At the ML-r²SCAN with HSE06 band edges level, an YH2 contact on AlGaN2 (10-10) (remark: this method failed a lab check) shows an electron barrier of 1.56 eV.

At the ML-r²SCAN with HSE06 band edges level, PdSn on α-Ga2O3(0001) (remark: this method failed a lab check) shows an electron barrier of 1.53 eV.

According to ML-r²SCAN with HSE06 band edges, a Ta3Sn contact on GaAs (001) (remark: this method failed a lab check) has an electron barrier of 0.67 eV.

At the ML-r²SCAN with HSE06 band edges level, a TiTe contact on CdSe (10-10) (remark: this method failed a lab check) shows an electron barrier of -0.25 eV.

At the ML-r²SCAN with HSE06 band edges level, a Pt7Cu contact on Ge (111) (remark: this method failed a lab check) shows an electron barrier of 0.71 eV.

According to ML-r²SCAN with HSE06 band edges, an InBi contact on c-BN (001) (remark: this method failed a lab check) has an electron barrier of 3.32 eV.

At the ML-r²SCAN with HSE06 band edges level, a Be4B contact on SiGe (110) (remark: this method failed a lab check) shows an electron barrier of 0.53 eV.

At the ML-r²SCAN with HSE06 band edges level, a ScRe2 contact on Ge (110) (remark: this method failed a lab check) shows an electron barrier of 0.45 eV.

According to ML-r²SCAN with HSE06 band edges, RhSi on β-Ga2O3(001) (remark: this method failed a lab check) has an electron barrier of 0.51 eV.

According to ML-r²SCAN with HSE06 band edges, a CoSn2 contact on Ga2AsP (110) (remark: this method failed a lab check) has an electron barrier of 1.14 eV.

At the ML-r²SCAN with HSE06 band edges level, an ErGa3 contact on SiGe (110) (remark: this method failed a lab check; 4f levels left out) shows an electron barrier of 0.67 eV.

At the ML-r²SCAN with HSE06 band edges level, a MgB2 contact on InAlP2 (001) (remark: this method failed a lab check) shows an electron barrier of 0.82 eV.

At the ML-r²SCAN with HSE06 band edges level, a Nb3Ga contact on CdTe (001) (remark: this method failed a lab check) shows an electron barrier of 0.52 eV.

According to ML-r²SCAN with HSE06 band edges, a Lu contact on CdTe (110) (remark: this method failed a lab check) has an electron barrier of -0.17 eV.

According to ML-r²SCAN with HSE06 band edges, Ni2In on AlGaN2(0001) (remark: this method failed a lab check) has an electron barrier of 1.49 eV.

At the ML-r²SCAN with HSE06 band edges level, Zr2Ga on GaN(0001) (remark: this method failed a lab check) shows an electron barrier of 0.58 eV.